Crystal; Symmetry; Method; Largest gap in the vibrational density of states (VDOS) [1/cm]
PdS; P42/mmc; ML-r2SCAN; 46
Y3LaSe6; No. 165; ML-r2SCAN; 2
Ba2SrAlWN13; No. 2; ML-r2SCAN; 571
In4Te3S; P63mc; ML-r2SCAN+rVV10; 46
FeSb2; No. 58; ML-r2SCAN; 10
HfFeRhAl; No. 216; ML-r2SCAN; 27
Cr3Bi7TeS15; P-6m2; ML-r2SCAN+rVV10; 12
Sr4OCl6; No. 186; ML-r2SCAN+rVV10; 118
Y2B3C2; Cmmm; ML-r2SCAN; 357
Nd2O2Se; No. 164; ML-r2SCAN; 34
LaVSe4; P21/c; ML-r2SCAN; 75
CaAlO3; No. 62; ML-r2SCAN+U; 66
BaRu2Sb2; No. 139; ML-r2SCAN; 17
W3Sb; I-4; ML-r2SCAN; 0
Sn3TeS2; No. 147; ML-r2SCAN+rVV10; 18
FeNi12W3; No. 139; ML-r2SCAN; 5
Cs2KSb2Cl9; No. 164; ML-r2SCAN+rVV10; 31
SrCrTeO6; No. 149; ML-r2SCAN; 42
Be3CrHg8P17; No. 5; ML-r2SCAN+rVV10; 68
Mn3Tl2Fe9Ge6O28; No. 1; ML-r2SCAN; 64
Rb2La2US6; No. 12; ML-r2SCAN+rVV10; 20
BAsO4; No. 82; ML-r2SCAN; 157
MnFeNiRuF11; No. 1; ML-r2SCAN+U; 28
Lu2MgNiO6; No. 148; ML-r2SCAN+U; 28